# Surrogate-model predictions (not first-principles results)

At the ML-r2SCAN+rVV10 level, monolayer α-In2Se3 (octahedral In down) on Cd(0001) shows a work per unit area to rigidly separate the interface of 0.55 J m-2.